the InxGa1−xAs (x = 0.125)/GaAs1−xPx (x = 0.3125) interface, coherently strained to (110)-oriented Si0.5Ge0.5 was studied in ML-HSE06+SOC (remark: this method failed a lab check), where its VBO (In0.125Ga0.875As relative to GaAs0.6875P0.3125) equals 0.29 eV. Within ML-DFT (r2SCAN), YIr on GaP(001) is found to have an interface energy E_int of -0.29 J/m2. Within ML-HSE06 on a learned potential's paths, Sr migration by the vacancy mechanism in SrGe2O5 in C2/c (charge: 2, path: the easiest) is found to have a diffusion barrier of 3.30 eV. monoclinic ZrPO4·2H2O in #15 was studied in ML-hybrid DFT (HSE06), where its estimated bandgap energy equals 6.05 eV. The (001) face of tetragonal Se18Sn15Te6Ti5 in #99 was studied in ML-DFT (r2SCAN), where its γ_surf equals 0.12 J/m2. crystalline Zr3ScC4 on amorphous ZrO2 was studied in ML-DFT (r2SCAN) (remark: a learned potential made the glass), where its work of separation with slabs frozen at the interface geometry equals 4.04 J/m2. Within ML-r2SCAN+rVV10, Na(110) on a PdCu3(111) substrate (remark: this method failed a lab check) is found to have a work of separation of 1.53 J/m2. monoclinic IIn3Te3 in #4 was studied in ML-r2SCAN+rVV10, where its m_e* equals 0.44 mₑ.